Learned estimates of DFT results (not calculations).

Formula	Symmetry	Method	K_0 [GPa]
Y4Ag3Rh2	No. 10	ML-DFT (r2SCAN)	80